Approximate values from a learned model for possibly hypothetical materials.

We ran ML-r²SCAN with HSE06 band edges on La_i in La5ScN6 [C2/m] (remark: further charges may be stable) and found that its transition level above valence band (+1/0) is 0.8 eV.
When the (001) surface of Ag2H7P3O9 [P-1] (from the bulk band edges) is calculated with ML-HSE, the ionization energy is 7.3 eV.
We ran ML-r²SCAN on crystalline Pt3Ba deposited on Al2O3, interfacial oxygen 4.5 nm⁻² (remark: a learned potential made the glass; this method failed a lab check) and found that its effective work function is 4.6 eV.
When SrLa2Co [P-3m1] is calculated with ML-r²SCAN, the shear modulus is 10 GPa.
When the δ-MoN-structured MoN (0001)/CuZn (110) interface is calculated with ML-r²SCAN+rVV10 (remark: this method failed a lab check), the work of separation is 2.5 J/m².
We ran ML-r²SCAN on Ba2SrAl [P4/mmm] and found that its bulk modulus is 14 GPa.
When the interface of β-Al1.25In0.25Ga0.5O3 with β-(AlxGa1−x)2O3 (x = 0.75), pseudomorphic on β-Al1.25Ga0.75O3(010) is calculated with an ML model of a dielectric-dependent hybrid + SOC (remark: this method failed a lab check), the electron barrier from the first layer into the second is 0.9 eV.
When Ga in Cu at 500 K is calculated with ML-r²SCAN, the free energy of segregation to grain boundaries is -0.2 eV.
When Zr2Ti4Co3C3 [P-3m1] is calculated with ML-r²SCAN, the plasma frequency is 2.2 eV.
When the (111) surface of Ca2HoEr [P2/m] is calculated with ML-r²SCAN, the work function is 3.1 eV.
When the interface of InAs1−xSbx (x = 0.0625) with AlxGa1−xSb (x = 0.0625), pseudomorphic on InAs(001) is calculated with ML-HSE06 + SOC (remark: this method failed a lab check), the hole barrier from the first layer into the second is -0.5 eV.
We ran ML-HSE on CuY2O4 [I41/a] and found that its predicted band gap is 3.2 eV.
When LaOF (101) grown on SiGe (110) is calculated with ML-r²SCAN+rVV10 (remark: this method failed a lab check), the work of separation is 1.3 J/m².
When the interface of Cd0.4375Mg0.5625S0.4375Te0.5625 with CdTe, pseudomorphic on ZnTe(001) is calculated with ML-HSE06 + SOC (remark: this method failed a lab check), the hole barrier from the first layer into the second is -0.8 eV.
We ran ML-r²SCAN on the (110) surface of copper metaborate CuB2O4 and found that its surface energy is 1.0 J/m2.
When Cs2SiP2 [Ibam] is calculated with ML-r²SCAN, the shear modulus is 8 GPa.
When glassy SiO2–Al2O3–La2O3 (56.1 mol% SiO2, 26.6 mol% Al2O3, 17.3 mol% La2O3) is calculated with ML-r²SCAN (remark: a learned potential made the glass), the formation energy is -3.2 eV/atom.
When ZrNiTc3O8 [C2/m] is calculated with ML-r²SCAN+U, the hole mass is 3.1 m_e.
We ran ML-r²SCAN with HSE06 band edges on Ag_Cd in CuCd2AlSe4 [I-42m] (remark: further charges may be stable) and found that its transition level above valence band (0/-1) is 0.5 eV.
We ran ML-r²SCAN+rVV10 on amorphous La48Y43Ta9 oxide (remark: a learned potential made the glass) and found that its density is 6.0 g/cm³.
When P4/mmm Ca3BN3(110) on I-42m Zr3GeO8(001) is calculated with ML-r²SCAN+rVV10 with HSE06 band edges, the valence offset (film less substrate) is 3.7 eV.
We ran ML-r²SCAN+rVV10 on Na2LiTlSb2 [Pc] and found that its predicted band gap is 0.2 eV.
We ran ML-r²SCAN with HSE06 band edges on La on Cu's site in BaCuSF [P4/nmm] (remark: further charges may be stable) and found that its transition level above valence band (+1/0) is 2.0 eV.
We ran ML-r²SCAN on SmTaB4 [P6/mmm] and found that its phonon-limited resistivity at 300 K is 9 μΩ cm.